Crystal, Theory, n-type barrier height [eV]
film of Au(001) on Sn-terminated CaSnO3(010) (orthorhombic perovskite type), ML-r2SCAN+rVV10 with HSE06 band edges, 1.85
film of Ir(001) on PbF2(110) (fluorite type), ML-r2SCAN+rVV10 with HSE06 band edges, 2.92
film of In(101) on ZnTiO3(10−14) (ilmenite type), ML-r2SCAN+rVV10 with HSE06 band edges, 0.98
Fe(110) on Sr2TiO4(001) (K2NiF4 structure), ML-r2SCAN+rVV10 with HSE06 band edges, 0.04
film of Sb(0001) on Si2N2O(110) (sinoite type), ML-r2SCAN+rVV10 with HSE06 band edges, 4.26
Pb(111) on NaTaO3(120) (orthorhombic perovskite structure), ML-r2SCAN+rVV10 with HSE06 band edges, -0.06
film of AgMg(110) on ZnWO4(010) (wolframite type), ML-r2SCAN+rVV10 with HSE06 band edges, 0.39
Al(001) on Ta3N5(011) (pseudobrookite structure), ML-r2SCAN+rVV10 with HSE06 band edges, 0.06